Surrogate-model predictions

Compound & Functional & Remark & Work of separation [J m⁻²] \\
\hline
BeS(110)/Sr3SiO(001) junction & ML-r2SCAN+rVV10 & - & 0.7 \\
Fm-3m Co2MnGa(110) on Pnma CoB(210) & ML-r2SCAN+rVV10 & - & 4.4 \\
PtCoO2(01-12)/LuRh2(111) junction & ML-r2SCAN+rVV10 & - & 3.3 \\
SrZnO2(100)/CdTe(110) junction & ML-r2SCAN+rVV10 & - & 0.5 \\
ZrMo2(110)/NbAu2(10-10) junction & ML-r2SCAN+rVV10 & - & 4.8 \\
P6/mmm VB2(10-12) on Pm-3m PdCu3(100) & ML-r2SCAN+rVV10 & - & 3.7 \\
TiRu(100)/IrGe(001) junction & ML-r2SCAN+rVV10 & - & 4.4 \\
film of Ca(001) on IrSi(011) (MnP structure) & ML-r2SCAN+rVV10 & this method has passed no lab check, and failed one on pairs that react & 2.6 \\
Ti5Se4(100)/V2O5(001) junction & ML-r2SCAN+rVV10 & this method failed a lab check: work of separation & 1.7 \\
Ga2Te5(100)/rhombohedral InSe(0001) junction & ML-r2SCAN+rVV10 & - & 0.2 \\
BP(110)/BaCO3(001) junction & ML-r2SCAN+rVV10 & - & 0.3 \\
Lu(10-10)/TiAl(110) junction & ML-r2SCAN+rVV10 & - & 2.7 \\
Pnma SrH2(100) on R-3m RbNdO2(10-14) & ML-r2SCAN+rVV10 & - & 0.7 \\
TiSi(001)/GdVO4(100) junction & ML-r2SCAN+rVV10 & this method failed a lab check: work of separation & 1.4 \\
VNi3(001)/SrS(100) junction & ML-r2SCAN+rVV10 & this method failed a lab check: work of separation & 1.2 \\
I4/mmm NbPd3(112) on Fd-3m HfW2(110) & ML-r2SCAN+rVV10 & - & 4.4 \\
I4/mmm Sr3Ti2O7(001) on I41/amd TaBO4(110) & ML-r2SCAN+rVV10 & - & 0.5 \\
Li2Te(111)/Ba4As2O(101) junction & ML-r2SCAN+rVV10 & - & 0.6 \\
Bi2O2Se(101)/CdTe(110) junction & ML-r2SCAN+rVV10 & - & 0.3 \\
I4/mcm W2B(001) on Pnnm NiSb2(010) & ML-r2SCAN+rVV10 & - & 2.8 \\
Hf(0001) on Pd2Si(0001) (Fe2P structure) & ML-r2SCAN+rVV10 & this method has passed no lab check, and failed one on pairs that react & 4 \\
Si2CN4(100)/In2O3(100) junction & ML-r2SCAN+rVV10 & - & 2 \\
TmAu(111)/V3Ge(111) junction & ML-r2SCAN+rVV10 & - & 3 \\
SnTe(110)/BiPO4(10-10) junction & ML-r2SCAN+rVV10 & - & 0.4 \\
Hf2Si(101)/RbHoO2(10-14) junction & ML-r2SCAN+rVV10 & this method failed a lab check: work of separation & 1.5 \\
P4/mmm TiAl(001) on P63/mmc MgMoN2(10-12) & ML-r2SCAN+rVV10 & this method failed a lab check: work of separation & 5.3 \\
P63/mmc Cd(10-10) on C2/m HgCdO2(100) & ML-r2SCAN+rVV10 & this method failed a lab check: work of separation & 0.9 \\
YGe(001)/LaCuOS(001) junction & ML-r2SCAN+rVV10 & this method failed a lab check: work of separation & 2.2 \\
cubic TaN(100)/K2O(110) junction & ML-r2SCAN+rVV10 & this method failed a lab check: work of separation & 1.5 \\
R-3m KNdTe2(10-14) on Pnnm RuSb2(110) & ML-r2SCAN+rVV10 & - & 0.5 \\
ZnSnO3(11-20)/Na2PtO2(001) junction & ML-r2SCAN+rVV10 & - & 1.5 \\
TiRu(110)/Pd(100) junction & ML-r2SCAN+rVV10 & - & 4.9 \\